Calculated results with some random noise added

approximate r²SCAN predicts that Mn migration by the interstitial mechanism in HfO2 in Pca21 (polar orthorhombic, charge +3, unpaired electrons: 4) (remark: r2SCAN's barrier changed by +0.44 eV from the smaller supercell to the larger, so it may not be converged in the cell's size) has an energy barrier for migration along [0 0 1] of 2.24 eV.
approximate HSE gives a complex of a substitutional gallium impurity and an interstitial chromium atom in diamond cubic Si in Fd-3m, No. 227 a pair binding energy (positive means attraction) for (Ga_Si-Cr_i)^{+} formed from Ga_Si^{-} + Cr_i^{+} + h⁺ of 0.82 eV.
approximate HSE predicts that Be on Ga's site next to Si on Ga's site in wurtzite GaN in P63mc has a pair binding energy (positive means attraction) for (Be_Ga-Si_Ga)^{0} formed from Be_Ga^{-} + Si_Ga^{+} of 1.58 eV.
approximate HSE gives Ti on Si's site next to a vacancy of C in 4H-SiC in P63mc a pair binding energy (positive means attraction) for (Ti_Si-V_C)^{0} formed from Ti_Si^{0} + V_C^{0} of 1.65 eV.
approximate HSE predicts that a complex of nitrogen substituting for oxygen and nitrogen substituting for oxygen in θ-Al2O3 in C2/m, No. 12 has a pair binding energy (positive means attraction) for (N_O-N_O)^{0} formed from N_O^{0} + N_O^{0} of 1.52 eV.
approximate HSE gives a complex of sulfur substituting for oxygen and a native oxygen interstitial in alpha-quartz SiO2 a (+/0) thermodynamic transition level above the valence band edge of 2.38 eV.
approximate HSE gives a complex of gallium substituting for hafnium and magnesium substituting for hafnium in HfZrO4 in Pc, No. 7 (an ordered alloy) (remark: the host may rearrange around Ga_Hf–Mg_Hf(+2); the host may rearrange around Ga_Hf–Mg_Hf(+1)) a (2+/+) thermodynamic transition level above the valence band edge of 0.58 eV.